# ML estimates for real and hypothetical materials

* single-layer InSe on a TiC(100) electrode: ML-r²SCAN+rVV10 with HSE06 band edges (remark: this method failed a lab check) electron barrier 0.49 eV
* monolayer GeSe on Td-MoTe2: ML-r²SCAN+rVV10 with HSE06 band edges (remark: this method failed a lab check) electron barrier 1.50 eV
* single-layer PtTe₂ on a Cd(101̄0) electrode: ML-r²SCAN+rVV10 with HSE06 band edges (remark: this method failed a lab check) electron barrier 0.66 eV
* monolayer Bi2Se3 on Bi(01-12): ML-r²SCAN+rVV10 with HSE06 band edges (remark: this method failed a lab check) electron barrier -0.75 eV
* monolayer BiOBr on Al(100): ML-r²SCAN+rVV10 with HSE06 band edges (remark: this method failed a lab check) electron barrier -0.30 eV
* monolayer SnSe2 on CuZn(110): ML-r²SCAN+rVV10 with HSE06 band edges (remark: this method failed a lab check) electron barrier 0.28 eV
* single-layer WSi₂N₄ on an AuAl₂(111) electrode: ML-r²SCAN+rVV10 with HSE06 band edges (remark: this method failed a lab check) electron barrier 0.97 eV
* single-layer PtS₂ on a Bi(011̄2) electrode: ML-r²SCAN+rVV10 with HSE06 band edges (remark: this method failed a lab check) electron barrier 0.65 eV
* single-layer BiOBr on an Au(110) electrode: ML-r²SCAN+rVV10 with HSE06 band edges (remark: this method failed a lab check) electron barrier -0.28 eV
* single-layer SnSe₂ on a NiSi₂(111) electrode: ML-r²SCAN+rVV10 with HSE06 band edges (remark: this method failed a lab check) electron barrier 0.02 eV
* single-layer MoSe₂ on a Pt₃Sn(111) electrode: ML-r²SCAN+rVV10 with HSE06 band edges (remark: this method failed a lab check) electron barrier 0.82 eV
* single-layer BiOBr on a Cu(110) electrode: ML-r²SCAN+rVV10 with HSE06 band edges (remark: this method failed a lab check) electron barrier -0.58 eV
* single-layer HfSe₂ on an IrTe₂ electrode: ML-r²SCAN+rVV10 with HSE06 band edges (remark: this method failed a lab check) electron barrier 0.30 eV
* single-layer h-BN on a NbC(100) electrode: ML-r²SCAN+rVV10 with HSE06 band edges (remark: this method failed a lab check) electron barrier 2.13 eV
* single-layer TiS₃ on a TiS₂ electrode: ML-r²SCAN+rVV10 with HSE06 band edges (remark: this method failed a lab check) electron barrier 0.88 eV
* single-layer antimonene on a Pd(100) electrode: ML-r²SCAN+rVV10 with HSE06 band edges (remark: this method failed a lab check) electron barrier 1.02 eV